Surrogate-model predictions

## Pnma GdAlO3(001) on P21/m HfSe3(001)
ML-estimated r2SCAN+rVV10 results
ideal work of separation: 0.59 J m-2

## CoSn (0001) grown on AlN (10-10)
ML-estimated r2SCAN+rVV10 results
remark: this method failed a lab check: work of separation
ideal work of separation: 2.1 J m-2

## Ac (111) grown on Ti2GaC (0001)
ML-estimated r2SCAN+rVV10 results
ideal work of separation: 2.56 J m-2

## BaPd (010) grown on LiNbO3 (11-20)
ML-estimated r2SCAN+rVV10 results
remark: this method failed a lab check: work of separation
ideal work of separation: 1.18 J m-2

## ThN (100) grown on NaCl (100)
ML-estimated r2SCAN+rVV10 results
remark: this method failed a lab check: work of separation
ideal work of separation: 0.41 J m-2

## V3Sn (100) grown on SrSb2O6 (10-12)
ML-estimated r2SCAN+rVV10 results
remark: this method failed a lab check: work of separation
ideal work of separation: 3.17 J m-2

## Pm-3m YZn(110) on Pbam Y4C5(010)
ML-estimated r2SCAN+rVV10 results
ideal work of separation: 2.57 J m-2

## C2/m CuAl(11-2) on Pa-3 PdAs2(110)
ML-estimated r2SCAN+rVV10 results
ideal work of separation: 2.15 J m-2